| compound | functional | remark | result |
|---|---|---|---|
| In$_{x}$Ga$_{1-x}$P (x = 0.5625)/GaAs$_{1-x}$P$_{x}$ (x = 0.5) on a (001) InP substrate | ML-HSE06 with spin–orbit coupling | this method failed a lab check | conduction band offset of GaAs$_{0.5}$P$_{0.5}$ with respect to In$_{0.5625}$Ga$_{0.4375}$P 0.00 eV |
| Hg$_{x}$Cd$_{1-x}$S (x = 0.5625)/In$_{0.25}$Ga$_{0.75}$As$_{0.25}$Sb$_{0.75}$ on a (001) InAs substrate | ML-HSE06 with spin–orbit coupling | this method failed a lab check | conduction band offset of In$_{0.25}$Ga$_{0.75}$As$_{0.25}$Sb$_{0.75}$ with respect to Hg$_{0.5625}$Cd$_{0.4375}$S 0.68 eV |